Properties predicted by machine learning for known or invented materials.

Si3C4 in P63/mmc, (20-23) surface / ML-r²SCAN / surface energy σ: 2.0 J m⁻²